Estimated by a model fitted to DFT

Q: What does surrogate r2SCAN+rVV10 give for Ir3Si4(100)/SrTiO3(100) (remark: this method failed a lab check: work of separation)?
A: The ideal work of separation (W_sep) is 1.87 J/m².

Task: estimate the surrogate r2SCAN+rVV10 result for CuS(0001)/Ti2AlC(0001).
Answer: ideal work of separation (W_sep) 5.33 J/m²